{"formula": "IrTe2 on diamond(111)", "xc": "ML-r2SCAN with HSE06 band edges", "remark": "this method failed a lab check", "hole barrier [eV]": 1.23}
{"formula": "zirconium monogermanide deposited on CdZnTe2(001)", "xc": "ML-r2SCAN with HSE06 band edges", "remark": "this method failed a lab check", "hole barrier [eV]": 0.77}
{"formula": "LaPd5 deposited on 3C-SiC(110)", "xc": "ML-r2SCAN with HSE06 band edges", "remark": "this method failed a lab check", "hole barrier [eV]": 1.59}
{"formula": "nitinol deposited on InAlAs2(110)", "xc": "ML-r2SCAN with HSE06 band edges", "remark": "this method failed a lab check", "hole barrier [eV]": 1.00}
{"formula": "tungsten mononitride deposited on InGaAs2(001)", "xc": "ML-r2SCAN with HSE06 band edges", "remark": "this method failed a lab check", "hole barrier [eV]": 0.64}
{"formula": "palladium diarsenide deposited on N-terminated diamond(110)", "xc": "ML-r2SCAN with HSE06 band edges", "remark": "this method failed a lab check", "hole barrier [eV]": 2.92}
{"formula": "WIr3 on Ge(001)", "xc": "ML-r2SCAN with HSE06 band edges", "remark": "this method failed a lab check", "hole barrier [eV]": 0.07}
{"formula": "Zr3Ir deposited on zinc oxide (000-1)", "xc": "ML-r2SCAN with HSE06 band edges", "remark": "this method failed a lab check", "hole barrier [eV]": 2.55}
{"formula": "Lu5Si3 deposited on silicon(100), with interfacial P", "xc": "ML-r2SCAN with HSE06 band edges", "remark": "this method failed a lab check", "hole barrier [eV]": 0.95}
{"formula": "YNi3 deposited on indium phosphide (100)", "xc": "ML-r2SCAN with HSE06 band edges", "remark": "this method failed a lab check", "hole barrier [eV]": 1.24}
{"formula": "lanthanum monosilicide deposited on AlGaN2(0001)", "xc": "ML-r2SCAN with HSE06 band edges", "remark": "this method failed a lab check", "hole barrier [eV]": 3.38}
{"formula": "Lu5Si3 deposited on gallium nitride (0001)", "xc": "ML-r2SCAN with HSE06 band edges", "remark": "this method failed a lab check", "hole barrier [eV]": 2.67}
{"formula": "NbRh3 deposited on InAlP2(110)", "xc": "ML-r2SCAN with HSE06 band edges", "remark": "this method failed a lab check", "hole barrier [eV]": 1.16}
{"formula": "pentamolybdenum trisilicide deposited on zinc oxide (0001)", "xc": "ML-r2SCAN with HSE06 band edges", "remark": "this method failed a lab check", "hole barrier [eV]": 2.97}
{"formula": "Be5Au on diamond(110)", "xc": "ML-r2SCAN with HSE06 band edges", "remark": "this method failed a lab check", "hole barrier [eV]": 0.89}
{"formula": "TiSi2 on F-terminated diamond(110)", "xc": "ML-r2SCAN with HSE06 band edges", "remark": "this method failed a lab check", "hole barrier [eV]": 4.34}
{"formula": "Ni2Ga3 deposited on diamond(110)", "xc": "ML-r2SCAN with HSE06 band edges", "remark": "this method failed a lab check", "hole barrier [eV]": 0.99}
{"formula": "Lu5Si3 deposited on cadmium telluride (001)", "xc": "ML-r2SCAN with HSE06 band edges", "remark": "this method failed a lab check", "hole barrier [eV]": 1.12}
{"formula": "niobium nitride deposited on silicon(100), with interfacial Pt", "xc": "ML-r2SCAN with HSE06 band edges", "remark": "this method failed a lab check", "hole barrier [eV]": 0.46}
{"formula": "TaPt3 deposited on silicon(111), with interfacial Te", "xc": "ML-r2SCAN with HSE06 band edges", "remark": "this method failed a lab check", "hole barrier [eV]": 0.66}
{"formula": "PtIn2 on Si(001), with segregated Bi", "xc": "ML-r2SCAN with HSE06 band edges", "remark": "this method failed a lab check", "hole barrier [eV]": 0.56}
{"formula": "Ti3Pd5 deposited on gallium nitride (000-1)", "xc": "ML-r2SCAN with HSE06 band edges", "remark": "this method failed a lab check", "hole barrier [eV]": 2.39}
{"formula": "YCu2 deposited on gallium nitride (10-10)", "xc": "ML-r2SCAN with HSE06 band edges", "remark": "this method failed a lab check", "hole barrier [eV]": 2.17}
{"formula": "vanadium diboride deposited on aluminum nitride (0001)", "xc": "ML-r2SCAN with HSE06 band edges", "remark": "this method failed a lab check", "hole barrier [eV]": 2.81}